Machine-learning estimates, not calculations

With estimated r2SCAN+rVV10, we obtain for cubic Cu3Au(111)/rhombohedral Al2O3(01-12) (remark: this method failed a lab check: work of separation) an interfacial work of separation of 1.25 J/m2.
With estimated r2SCAN+rVV10, we obtain for monoclinic LaTaO4(100)/tetragonal SnO2(100) an interfacial work of separation of 0.92 J/m2.
Calculations on cubic TiC(100)/rutile CoF2(101) with estimated r2SCAN+rVV10 (remark: this method failed a lab check: work of separation) yield an interfacial work of separation of 1.13 J/m2.
Calculations on tetragonal Ba2Nb5O9(001)/γ′-Cu3Al(021) with estimated r2SCAN+rVV10 yield an interfacial work of separation of 1.41 J/m2.
With estimated r2SCAN+rVV10, we obtain for tetragonal CuAu(001)/cubic BaMoO3(110) an interfacial work of separation of 1.46 J/m2.
Calculations on cubic Ir(110)/bcc Mo(110) with estimated r2SCAN+rVV10 yield an interfacial work of separation of 5.96 J/m2.
With estimated r2SCAN+rVV10, we obtain for rhombohedral PtTe(0001)/cubic Rb2O(110) (remark: this method failed a lab check: work of separation) an interfacial work of separation of 0.59 J/m2.
With estimated r2SCAN+rVV10, we obtain for rock-salt KH(100)/cubic FeS2(100) an interfacial work of separation of 0.44 J/m2.
Calculations on fcc Pd(110)/perovskite YScO3(001) with estimated r2SCAN+rVV10 (remark: this method failed a lab check: work of separation) yield an interfacial work of separation of 1.72 J/m2.
Calculations on P63/mmc Co(10-11) on Fm-3m KCl(110) with estimated r2SCAN+rVV10 (remark: this method failed a lab check: work of separation) yield an interfacial work of separation of 0.58 J/m2.
With estimated r2SCAN+rVV10, we obtain for P4/mmm MnPt(001) on R-3m NaRhO2(10-14) (remark: this method failed a lab check: work of separation) an interfacial work of separation of 2.78 J/m2.
With estimated r2SCAN+rVV10, we obtain for cubic CoAl(110)/rhombohedral KLuS2(10-14) (remark: this method failed a lab check: work of separation) an interfacial work of separation of 0.74 J/m2.